A machine-learned model estimated all of the following values to approximate the stated functional; they are not calculations or measurements. Some random noise has been added.

With exchange and correlation described by ML-predicted DFT (r2SCAN), the interfacial segregation energy (energy at the preferred interface site, taking the semiconductor interior as zero) for a single Pt interstitial placed at the Pt₂Ge-on-Si(001) interface (remark: an idealized interface) is -2.4 eV.
The relaxed separation work that ML-predicted DFT (r2SCAN) assigns to the Fe(110)/NiGe(011) stack with 1/4 ML of Cl between the layers (remark: not checked against measurements) is about 0.8 J/m².
The value we adopt for the ML-predicted hybrid DFT (HSE06) binding energy (positive if they attract) (between neutral defects) of the vanadium interstitial complexed with beryllium on a lattice site in silicon-I is 2.5 eV.
Applied to an extra Cu atom between lattice sites at the plane of contact between Gd₃Si₅ and SiGe(001) (remark: an idealized interface), ML-predicted DFT (r2SCAN) gives the best-site segregation energy (interface minus semiconductor interior) as about -2.1 eV.
As for As on O's site next to In on Ce's site in ceria (CeO2) (Fm-3m), the association energy (positive if bound) for neutral pair from neutral constituents with ML-predicted hybrid DFT (HSE06) comes out at 2.4 eV.
Result for N on the Si sublattice at the interface of Hf₄CuSi₄ (relaxed from COD 7213544) on Si(110) (remark: an idealized interface), ML-predicted DFT (r2SCAN) level, solute segregation energy (energy with the dopant at its preferred interface site less that with it in the semiconductor): about -3.3 eV.
The ML-predicted DFT (r2SCAN) result for the best-site segregation energy of substitutional As on the Si site in the interfacial region of Hf₂Cu/Si(110) (remark: an idealized interface) is -1.0 eV.
The ML-predicted hybrid DFT (HSE06) prediction for the E_b (energy cost of separating the pair) for neutral pair from neutral constituents of a defect pair of Co in an interstitial position and a substitutional Ni atom in α-Ge is about 1.49 eV.
Result for the Al(111)/TaB(101) stack with 11.9 O atoms per square nanometre between the layers (remark: not checked against measurements), ML-predicted DFT (r2SCAN) level, relaxed work of adhesion: 0.74 J/m².
The binding energy of the complex for neutral defects (positive means attraction) obtained with ML-predicted hybrid DFT (HSE06) for the Sb-Ti pair (Sb$_{\mathrm{O}}$–Ti$_{\mathrm{i}}$) in bixbyite indium oxide (Ia$\bar{3}$, cubic) is about 1.6 eV.
If ML-predicted DFT (r2SCAN) is used for the Rh₂Si (Co2Si type)/Si(110) interface with the N_i defect (remark: an idealized interface), the resulting best-site segregation energy (interface minus semiconductor interior) is -1.51 eV.
Property: association energy for neutral defects (energy released on pairing); system: a W–H defect pair (W_Si–H_i) in silicon; ML-predicted hybrid DFT (HSE06) value: 2.3 eV.
ML-predicted DFT (r2SCAN) | the Li interstitial at the Ru (hcp)/Ge(001) interface (remark: an idealized interface) | bulk-to-interface transfer energy (dopant energy at the best interface site minus that in the semiconductor) | about -0.40 eV
In this work, the binding energy (positive if they attract) (between neutral defects) for interstitial Li next to interstitial Nb in zinc-blende InP (F-43m) at the ML-predicted hybrid DFT (HSE06) level is 0.86 eV.
The short answer is that the ML-predicted hybrid DFT (HSE06) binding energy (positive if they attract) (between neutral defects) for a defect pair of a Sc interstitial defect and a P-for-Si substitution in zinc blende Si0.5Ge0.5 (chemically ordered alloy) is 0.6 eV.
For a complex of Nb replacing Ge and Be replacing Si in zinc-blende SiGe (F-43m, No. 216, ordered alloy structure), the binding energy Eb for neutral pair from neutral constituents (positive means attraction) at the ML-predicted hybrid DFT (HSE06) level of theory is about 1.41 eV.
Note on the As–vacancy complex (As_B–V_N) in BN (boron nitride) (F-43m, No. 216): binding energy (positive if they attract) (between neutral defects) with ML-predicted hybrid DFT (HSE06) is about 5.29 eV.
The ML-predicted hybrid DFT (HSE06) binding energy (positive if they attract) (between neutral defects) for the zirconium–fluorine complex (Zr_i–F_Ge) in zinc-blende Si0.5Ge0.5 (an ordered alloy) is 2.8 eV.
